Machine-learning estimates for known or invented materials (not calculations):

ML-r2SCAN+rVV10 with HSE06 band edges run on HfIr3 (110)/MgPSe3 (0001) stack (remark: this method failed a lab check) finished: electron barrier = 1.63 eV
ML-r2SCAN+rVV10 with HSE06 band edges run on TaAs (103)/AgAlSe2 (101) stack (remark: this method failed a lab check) finished: electron barrier = 1.06 eV
ML-r2SCAN+rVV10 with HSE06 band edges run on Ni3B (011)/Sc4C3 (100) stack (remark: this method failed a lab check) finished: electron barrier = 0.87 eV
ML-r2SCAN+rVV10 with HSE06 band edges run on In (001)/TlBiTe2 (10-11) stack, coincidence cell 4 (remark: this method failed a lab check) finished: electron barrier = -0.39 eV
ML-r2SCAN+rVV10 with HSE06 band edges run on LaZn5 (10-10)/orthorhombic SrZrO3 (101) stack, coincidence cell 3 (remark: this method failed a lab check) finished: electron barrier = 1.02 eV
ML-r2SCAN+rVV10 with HSE06 band edges run on TiAl (110)/BaSiO3 (001) stack (remark: this method failed a lab check) finished: electron barrier = 1.11 eV
ML-r2SCAN+rVV10 with HSE06 band edges run on hexagonal La (0001)/CuAlS2 (101) stack (remark: this method failed a lab check) finished: electron barrier = 1.06 eV
ML-r2SCAN+rVV10 with HSE06 band edges run on LuMg (110)/Cu2MgSiSe4 (010) stack (remark: this method failed a lab check) finished: electron barrier = 0.84 eV
ML-r2SCAN+rVV10 with HSE06 band edges run on Fm-3m Al(110) on R-3m BaGeF6(11-20) (remark: this method failed a lab check) finished: electron barrier = 1.27 eV
ML-r2SCAN+rVV10 with HSE06 band edges run on ZrSiS (001)/hexagonal CdS (11-20) stack (remark: this method failed a lab check) finished: electron barrier = 0.36 eV
ML-r2SCAN+rVV10 with HSE06 band edges run on YCu5 (10-10)/BaSe (100) stack (remark: this method failed a lab check) finished: electron barrier = 0.40 eV
ML-r2SCAN+rVV10 with HSE06 band edges run on P4/mmm PdHg(101) on P-4m2 InGaP2(100) [zincblende (110)] (remark: this method failed a lab check) finished: electron barrier = 0.94 eV
ML-r2SCAN+rVV10 with HSE06 band edges run on I4/mcm Ta5Si3(110) on P212121 Ag2GeO3(010) (remark: this method failed a lab check) finished: electron barrier = -0.15 eV
ML-r2SCAN+rVV10 with HSE06 band edges run on Fm-3m Al(100) on I-42d CuAlS2(101) (remark: this method failed a lab check) finished: electron barrier = 1.55 eV
ML-r2SCAN+rVV10 with HSE06 band edges run on Cu (111)/Mg2PN3 (100) stack (remark: this method failed a lab check) finished: electron barrier = 3.34 eV
ML-r2SCAN+rVV10 with HSE06 band edges run on Nb (100)/LuTaO4 (11-1) stack (remark: this method failed a lab check) finished: electron barrier = 1.17 eV